Properties predicted by machine learning for materials that may not exist:

When C15H10ClNOMo2 (P-1, No. 2) is calculated with ML-r²SCAN+rVV10 shifted to the HSE06 gap, the reciprocal dispersive power is 9.4.
We ran ML-r²SCAN+rVV10 shifted to the HSE06 gap on C7H14ClVO2 (P2_1/m, No. 11) and found that its reciprocal dispersive power is 34.7.
We ran ML-r²SCAN shifted to the HSE06 gap on K4GeSb4W6O28 (P-1, No. 2) and found that its reciprocal dispersive power is 21.2.
When NaTa2F11 (Ibam, No. 72) is calculated with ML-r²SCAN shifted to the HSE06 gap, the reciprocal dispersive power is 70.
We ran ML-r²SCAN shifted to the HSE06 gap on MgSO4 (Cmcm) and found that its reciprocal dispersive power is 95.
When Ba2IClF2 (P4mm, No. 99) is calculated with ML-r²SCAN+rVV10 shifted to the HSE06 gap, the reciprocal dispersive power is 39.5.
We ran ML-r²SCAN+rVV10 shifted to the HSE06 gap on Na7CaSi8O7N9 (P1, No. 1) and found that its reciprocal dispersive power is 49.1.
We ran ML-r²SCAN+rVV10 shifted to the HSE06 gap on C6H6HgN4O4 (P-1) and found that its reciprocal dispersive power is 20.1.
When K3YAc2O6 (C2/m, No. 12) is calculated with ML-r²SCAN shifted to the HSE06 gap, the reciprocal dispersive power is 37.7.
We ran ML-r²SCAN+rVV10 shifted to the HSE06 gap on Rb2AmTl2IBr10 (P2_1/m, No. 11) and found that its reciprocal dispersive power is 9.2.
We ran ML-r²SCAN+rVV10 shifted to the HSE06 gap on GdNHI (P6_3mc, No. 186) and found that its reciprocal dispersive power is 23.0.
When LaUTiO5 (C2/c, No. 15) is calculated with ML-r²SCAN+U shifted to the HSE06 gap, the reciprocal dispersive power is 10.4.
When Rb2Ni3SbO8 (P-1, No. 2) is calculated with ML-r²SCAN+U shifted to the HSE06 gap, the reciprocal dispersive power is 8.8.
When C8H12F6N4O6Se2Zn (P-1) is calculated with ML-r²SCAN+rVV10 shifted to the HSE06 gap, the reciprocal dispersive power is 41.1.
When SiO(SO3) (Pmc2_1, No. 26) is calculated with ML-r²SCAN+rVV10 shifted to the HSE06 gap, the reciprocal dispersive power is 57.3.
We ran ML-r²SCAN+U shifted to the HSE06 gap on CaAlBS4 (Pnma, No. 62) and found that its reciprocal dispersive power is 23.4.
When YPS4 (P-1) is calculated with ML-r²SCAN+rVV10 shifted to the HSE06 gap, the reciprocal dispersive power is 16.1.
When ordered Rb0.8K0.2Br (I4/m, No. 87) is calculated with ML-r²SCAN shifted to the HSE06 gap+SOC, the reciprocal dispersive power is 38.1.
We ran ML-r²SCAN shifted to the HSE06 gap on CaCrAgF6 (P2_1/c, No. 14) and found that its reciprocal dispersive power is 55.5.
When Hf3Th2SnO12 (C2/m) is calculated with ML-r²SCAN shifted to the HSE06 gap, the reciprocal dispersive power is 45.7.
We ran ML-r²SCAN+rVV10 shifted to the HSE06 gap on C17H13ClO2 (P2_1, No. 4) and found that its reciprocal dispersive power is 13.7.
We ran ML-r²SCAN shifted to the HSE06 gap on ZnGeBiSbSeO9 (P-1, No. 2) and found that its reciprocal dispersive power is 26.7.
We ran ML-r²SCAN shifted to the HSE06 gap on Ba3Si2Bi9Se3I3O16 (R3, No. 146) and found that its reciprocal dispersive power is 9.5.
When K2BaW2O8 (R-3m) is calculated with ML-r²SCAN shifted to the HSE06 gap, the reciprocal dispersive power is 42.9.
We ran ML-r²SCAN shifted to the HSE06 gap on weberite-type Cd2Sb2O7 and found that its reciprocal dispersive power is 27.0.
When Na6H5I (C2/m, No. 12) is calculated with ML-r²SCAN+rVV10 shifted to the HSE06 gap, the reciprocal dispersive power is 21.6.
When RbMnICl2 (P21/m) is calculated with ML-r²SCAN+U+rVV10 shifted to the HSE06 gap, the reciprocal dispersive power is 30.7.
When CsKCd2I6 (P-1, No. 2) is calculated with ML-r²SCAN+rVV10 shifted to the HSE06 gap, the reciprocal dispersive power is 18.0.
When Si12H28Cl2MnB4O2 (P-1) is calculated with ML-r²SCAN+rVV10 shifted to the HSE06 gap, the reciprocal dispersive power is 29.5.
We ran ML-r²SCAN+rVV10 shifted to the HSE06 gap on K5Na3MgTl2Cl16 (C2/m, No. 12) and found that its reciprocal dispersive power is 20.1.
When K2TlLaF8 (P2/m, No. 10) is calculated with ML-r²SCAN shifted to the HSE06 gap, the reciprocal dispersive power is 51.3.
When Mg4Nb2O9 (P63/m) is calculated with ML-r²SCAN shifted to the HSE06 gap, the reciprocal dispersive power is 36.4.